Estimated by a model fitted to DFT

Calculations on Pm-3m TmTl(110) on Fd-3m LaNi2(111) with surrogate r2SCAN+rVV10 yield an ideal work of separation of 2 J/m2.

With surrogate r2SCAN+rVV10, we obtain for a film of CsCl-type NdHg(100) on cubic ScSb(100) an ideal work of separation of 1.5 J/m2.

Calculations on a film of cubic HfRu(110) on orthorhombic SrCaGe(001) with surrogate r2SCAN+rVV10 (remark: this method failed a lab check: work of separation) yield an ideal work of separation of 1.8 J/m2.

With surrogate r2SCAN+rVV10, we obtain for a film of hexagonal BaAg5(0001) on tetragonal Ta5Ge3(101) an ideal work of separation of 2.2 J/m2.

With surrogate r2SCAN+rVV10, we obtain for a film of trigonal NiTe2(0001) on rhombohedral PtTe(0001) an ideal work of separation of 0.7 J/m2.

With surrogate r2SCAN+rVV10, we obtain for Pm-3m TbHg(111) on Pm-3m NbRh3(100) an ideal work of separation of 3.6 J/m2.

With surrogate r2SCAN+rVV10, we obtain for Pm-3m Pd3Sn(110) on Pm-3m MgPd(111) an ideal work of separation of 3.2 J/m2.

With surrogate r2SCAN+rVV10, we obtain for a film of rock-salt TbN(100) on cubic AlP(100) an ideal work of separation of 1.6 J/m2.

Calculations on a film of orthorhombic CaAg(111) on bcc W(110) with surrogate r2SCAN+rVV10 yield an ideal work of separation of 2.5 J/m2.

Calculations on a film of tetragonal YSi2(001) on SiC(100) [F-43m] with surrogate r2SCAN+rVV10 (remark: this method failed a lab check: work of separation) yield an ideal work of separation of 3.9 J/m2.

With surrogate r2SCAN+rVV10, we obtain for I4/mmm Na2HgO2(001) on P-3m1 Mg3Sb2(0001) an ideal work of separation of 0.8 J/m2.

Calculations on a film of orthorhombic BaBr2(001) on rhombohedral La4Ti3O12(0001) with surrogate r2SCAN+rVV10 yield an ideal work of separation of 0.6 J/m2.